ML estimates for known or invented materials (not simulated directly):

1. tetragonal TaAuAl intermetallic in I4mm, no. 107, neutral gold monovacancy, Au-rich growth conditions: ML-r²SCAN defect formation energy 1.33 eV
2. Sc5Ir4Si10 in P4/mbm: ML-r²SCAN plasma frequency 2.89 eV
3. cubic Zn₃Al₂Ge₃O₁₂(110) surface in Ia3̄d, no. 230: ML-r²SCAN ionization energy 6.80 eV
4. orthorhombic Br in Cmce, no. 64: ML-r2SCAN+rVV10 hole mass 1.63 m_e
5. zinc-blende BN(110) on top of cubic SrO(100): ML-r2SCAN+rVV10 (remark: this method failed a lab check) work of separation 0.83 J/m²
6. monoclinic hafnium palladium telluride (Hf₇Pd₃₅Te₁₂) in C2/m, no. 12: ML-r²SCAN plasma frequency 2.00 eV
7. Sc5Ti3Nb3Sb3 in Cmmm, (151) surface: ML-r2SCAN+rVV10 work function 3.65 eV
8. Mg6CuPt10 in Fm-3m: ML-r2SCAN+rVV10 energy of formation -0.71 eV/atom